Zn0.6875Cd0.3125S0.75Se0.25–Ge heterointerface, (001) orientation, at the in-plane lattice constant of Si / ML-HSE06 + spin-orbit coupling (remark: this method failed a lab check) / valence band offset ΔEv (positive if lower in Ge) -1.9 eV
In0.1875Ga0.8125N/Al0.6875Ga0.3125N on In0.375Ga0.625N(0001) / ML-HSE06 + spin-orbit coupling (remark: this method failed a lab check) / valence band offset ΔEv (positive if lower in Al0.6875Ga0.3125N) 0.3 eV
In0.5625Ga0.4375Sb–InSb heterointerface, (110) orientation, at the in-plane lattice constant of CdTe / ML-HSE06 + spin-orbit coupling (remark: this method failed a lab check) / valence band offset ΔEv (positive if lower in InSb) 0.0 eV
MgS–Hg0.0625Zn0.5625Cd0.375Se0.9375Te0.0625 heterointerface, (001) orientation, at the in-plane lattice constant of Si / ML-HSE06 + spin-orbit coupling (remark: this method failed a lab check) / valence band offset ΔEv (positive if lower in Hg0.0625Zn0.5625Cd0.375Se0.9375Te0.0625) -1.9 eV
In0.1875Al0.125Ga0.6875As–Al0.6875Ga0.3125As heterointerface, (001) orientation, at the in-plane lattice constant of AlAs / ML-HSE06 + spin-orbit coupling (remark: this method failed a lab check) / valence band offset ΔEv (positive if lower in Al0.6875Ga0.3125As) 0.4 eV
In0.6875Al0.3125As–In0.0625Al0.125Ga0.8125As heterointerface, (110) orientation, at the in-plane lattice constant of GaAs / ML-HSE06 + spin-orbit coupling (remark: this method failed a lab check) / valence band offset ΔEv (positive if lower in In0.0625Al0.125Ga0.8125As) 0.2 eV
In0.5Al0.3125Ga0.1875As–InAs heterointerface, (001) orientation, at the in-plane lattice constant of Al0.5Ga0.5Sb / ML-HSE06 + spin-orbit coupling (remark: this method failed a lab check) / valence band offset ΔEv (positive if lower in InAs) 0.0 eV
AlAs0.9375Sb0.0625–GaAs heterointerface, (001) orientation, at the in-plane lattice constant of InP / ML-HSE06 + spin-orbit coupling (remark: this method failed a lab check) / valence band offset ΔEv (positive if lower in GaAs) -0.5 eV
ZnTe/In0.4375Al0.5625Sb on InP(001) / ML-HSE06 + spin-orbit coupling (remark: this method failed a lab check) / valence band offset ΔEv (positive if lower in In0.4375Al0.5625Sb) -0.7 eV
Al0.3125Ga0.6875As–In0.625Ga0.375P heterointerface, (001) orientation, at the in-plane lattice constant of InP / ML-HSE06 + spin-orbit coupling (remark: this method failed a lab check) / valence band offset ΔEv (positive if lower in In0.625Ga0.375P) 0.3 eV
AlP–In0.125Ga0.875P heterointerface, (001) orientation, at the in-plane lattice constant of GaP / ML-HSE06 + spin-orbit coupling (remark: this method failed a lab check) / valence band offset ΔEv (positive if lower in In0.125Ga0.875P) -0.7 eV
Al0.125Ga0.875As/Si on Ge(110) / ML-HSE06 + spin-orbit coupling (remark: this method failed a lab check) / valence band offset ΔEv (positive if lower in Si) 0.0 eV